Estimates, from a fitted model

# ML-estimated c lattice parameter [nm]; ML-estimated Debye temperature [K]; ML-estimated thermal conductivity λ [W/(m K)]
BaLaH3SO7 (P41) = 1.202 320 1.2
Cr$_{2}$ErP$_{2}$ (I4/mmm, no. 139) = 0.922 380 13
NiZnScSbO6 (R3) = 1.372 520 4.3
AgF$_{4}$La (P$\bar{6}$, no. 174) = 0.720 280 1.2
Ti$_{0.9}$Nb$_{0.9}$Zr$_{0.05}$Hf$_{0.15}$AlC (P6$_{3}$/mmc, no. 194) = 1.560 580 25
Cu$_{3}$Sb$_{0.7}$Ge$_{0.3}$Se$_{4}$ (I$\bar{4}$2m, no. 121) = 1.196 240 2.0
CuMn$_{2}$O$_{2}$P$_{2}$Sr$_{2}$ (I4/mmm, no. 139) = 1.864 310 2.6
AgGa$_{5}$Te$_{8}$ (P$\bar{4}$2m, no. 111) = 1.029 200 1.7